Estimates, from a fitted model

For each compound: ML-estimated bandgap [electron volts]; ML-estimated shear modulus G [GPa]; ML-estimated highest zone-center phonon frequency [wavenumbers]; ML-estimated relative permittivity; ML-estimated thermal conductivity [W/(m K)]
AgYSe2 is 1.9 23.6 198 15.1 1.00
C2H2Ag2S3O6F6 is 4.1 6.2 2280 5.6 0.73
In0.11Al0.89P is 2.5 44.8 459 10.1 17.6
Na2TiTl2S4 is 2.2 11.6 435 16.9 0.60
Ge0.92Sn0.08Te is 0.63 19.2 153 101 1.32
NdAgMgAs2 is 0.77 37.6 253 22.5 1.84
Sn0.28S0.28Pb0.72Se0.72 is 0.21 26.1 92.1 246 0.84
Al1.65Cu1.02Se1.98 is 1.8 23.3 437 11.8 3.26
Ba2Sb2S5 is 2.1 17.1 345 26.7 0.91
AgCuHgSnS4 is 1.0 19.4 347 13.8 1.07
rhombohedral Bi2Te2.4S0.6 (space group R-3m) is 0.25 19.4 179 117 1.01
ZnFe2Te4 is 0.25 17.1 226 17.9 2.70
Sr1.6Cd0.4YNbO6 is 3.8 67 784 28.1 1.60
Ta3Cd3O10 is 3.7 84 879 58 1.62
EuTbCuTe3 is 1.2 21.3 159 15.5 1.09
MnAsS3 is 2.1 19.5 410 12.3 2.80
Eu0.03Pr0.97V2IO9 is 2.7 27.4 958 13.9 1.51
Cr1.8In0.2FeSe4 is 0.60 33.4 293 18.8 2.19
La2.94Sm0.06AgSnS7 is 2.4 28.8 384 16.3 0.87
Ag5BiS4 is 1.1 13.2 294 26.5 0.234
cubic ZnS0.28Se0.72 (space group F-43m) is 2.8 30.1 287 8.9 7.8
Rb3Bi5I3BrO7 is 2.6 13.6 582 16.5 0.56
YMgAsO is 2.1 52 460 18.3 4.44
monoclinic ZnW0.8Mo0.2S4 (space group P2/c) is 1.8 15.1 495 10.7 2.70
Rb4SnTe4 is 1.7 5.9 184 7.4 0.56
La5Li6O4S7 is 3.7 39.1 526 17.4 2.41
Cu1.9Li0.1SnS3 is 1.1 25.1 398 12.9 1.92
Bi0.8Sb1.2Se3 is 0.9 15.8 208 94 0.62
cubic Cd0.92Mn0.08O (space group F-43m) is 2.4 41.1 436 16.1 4.88
Pb0.17Sn0.9Se0.1Te0.83 (space group Fm-3m) is 0.14 20.8 80.1 204 1.16
Co1.8Sc0.2O3 is 1.1 99 691 18.1 8.5
Nd4N2O3 is 1.8 56 541 28.0 2.27